Surrogate-model predictions for known or invented materials.

We ran ML-r²SCAN on Zr2CoIrIn2 (Pm) and found that its CBM effective mass is 2.18 m_e.
When TlBi3O4Cl2 (Amm2) is calculated with ML-r2SCAN+rVV10, the CBM effective mass is 0.43 m_e.
When LiAlTeSe (Pna21) is calculated with ML-r2SCAN+rVV10, the CBM effective mass is 0.49 m_e.
We ran ML-r²SCAN on SrB12H12 (P31c) and found that its CBM effective mass is 0.86 m_e.